Machine-learning estimates, not calculations

1. TiSi$_2$ (010) (Fddd)/Na (100) (Im-3m) junction: estimated r2SCAN+rVV10 work of interfacial separation 1.2 J m⁻²
2. NaBr (100) (Fm-3m)/AlInP$_2$ (100) (P-4m2) [zincblende (110)] junction: estimated r2SCAN+rVV10 work of interfacial separation 0.3 J m⁻²
3. Im-3m Nb(110) on I-4 ZnAl2Te4(100): estimated r2SCAN+rVV10 (remark: this method failed a lab check: work of separation) work of interfacial separation 1.7 J m⁻²
4. NiSi$_2$ (111) (Fm-3m)/MoP (10-11) (P-6m2) junction: estimated r2SCAN+rVV10 work of interfacial separation 2.8 J m⁻²